# A fitted model's guesses for real and hypothetical materials

* Cu2SiNi4Pd [Pm]: ML-r2SCAN reflectivity at the dip wavelength 50.0 %
* C14H13AgF6N5P [P-1]: ML-r2SCAN+rVV10 C12 12 GPa
* TiHf2C3 [Immm]: ML-r2SCAN average volume per atom 11.8 Å³/atom
* elpasolite SmNaRb2F6: ML-r2SCAN theoretical density 4.24 g/cm³
* MgIn4ReB5 [Pbam]: ML-r2SCAN theoretical density 7.30 g/cm³
* AlAu5Pd4 [C2/m]: ML-r2SCAN ε″ (interband, 5 eV) 5.17
* SnCdCu2Se2S2 [C2], La-on-Cd substitution: ML-DD-RSH-CAM (remark: further charges may be stable) (+1/0) donor level below the conduction band 0.05 eV
* TaPa2Se6 [C2/m]: ML-r2SCAN+rVV10 binding energy per atom relative to free atoms (SOC included) 5.33 eV atom⁻¹